At the ML-DFT-r2SCAN level, amorphous Nb64Ir15Si11Y10 (remark: a learned potential made the glass; the modulus is about 15% above a fully relaxed glass's) shows a tensile modulus of 124 GPa.
According to ML-DFT-r2SCAN, crystalline Hf3W deposited on amorphous Al2O3, with 7 interfacial O atoms per nm² (remark: a learned potential made the glass) has an ideal work of separation with unrelaxed surfaces of 2.5 J/m².
According to ML-DFT-r2SCAN, Ti8FeCr2Sn4 (space group I-42m, no. 121) has an estimated energy band gap of 0.0 eV.
At the ML-r2SCAN+rVV10 level, KAu8Ga14 (space group P-3m1, no. 164) shows a formation energy from the elements of -0.2 eV atom⁻¹.
At the ML-DFT-r2SCAN level, the (210) surface of AgGaSn7 (space group P-43m, no. 215) shows a work function of 4.3 eV.
At the ML-HSE06 + spin-orbit coupling level, the HgxMg1−xSe (x = 0.5)/In0.0625Al0.9375As0.5Sb0.5 heterojunction, pseudomorphic on ZnTe(001) (remark: this method failed a lab check) shows a conduction band offset of In0.0625Al0.9375As0.5Sb0.5 with respect to Hg0.5Mg0.5Se of 1.0 eV.
At the ML-r2SCAN with HSE06 band edges level, a hydrogen interstitial in Ag10Si4O13 (space group P-1, no. 2) (remark: further charges may be stable) shows an E(+1/0) - E_VBM of 1.6 eV.
At the ML-DFT-HSE06 level, the (10-1) surface of La3YTe6 (space group P2_1/c, no. 14) (from the bulk band edges) shows an E_vac − E_VBM of 5.3 eV.